Estimates, from a fitted model

For each compound: ML-estimated lattice parameter c [Å]; ML-estimated θ_D [K]
CsCrF₆ (space group #148): 8.77 160
Rb₉YSe₆ (space group #87): 9.17 150
Ce₂Si₂In (space group #127): 5.17 260
Co₃Sn₀.₄₂In₁.₅₈S₂ (space group #166): 15.67 350
Eu4Si2S3O7 (space group I41/amd): 8.76 360
TbFe₂ClO₄ (space group #123): 9.15 380
Zr₆AlTe₂ (space group #189): 4.358 280
Bi3.79S2.95Se0.05 (space group R-3m): 43.74 160
RbSr2Ni2F9 (space group R-3m): 17.16 360
LaNdNi₁₀ (space group #191): 6.91 350
K₀.₅₇Ag₀.₃₈Ni₁.₈₆Se₂ (space group #139): 14.31 190
Ca₂GeO₃F₂ (space group #129): 8.67 450
LiK₃Mo₂S₈ (space group #186): 11.17 200
Mo₅P₀.₈B₂.₂ (space group #140): 9.53 500
Dy₆Zn (space group #140): 9.27 180
BaCo₀.₈Ni₀.₂S₂ (space group #129): 9.17 260
CuInSe₁.₈₁S₀.₁₉ (space group #122): 12.44 230
YB₂Au₃ (space group #191): 5.39 260
LiPrO₂ (space group #166): 12.36 400
RbLiMnSe2 (space group I4/mmm): 12.66 200
TiYSi2 (space group P-62m): 5.53 520
CeGe2Rh2 (space group I4/mmm): 10.45 300
Nb₁.₆V₀.₄SB (space group #194): 11.74 550
Mg₂GaAgSe₄ (space group #121): 11.00 230
GdMg₄ (space group #127): 5.53 280
NaScC₈O₈ (space group #124): 10.56 390
Ag₃W₂F₉ (space group #176): 8.59 170
Sr₂HgSe₃ (space group #164): 9.17 190
Tb₂Mn₃Ag₉P₇ (space group #174): 4.112 250
K₂BaFeV₂O₈ (space group #164): 9.44 360
RbFeS2O7 (space group R-3m): 16.25 360
AlOF (aluminium oxyfluoride) (space group #136): 4.195 850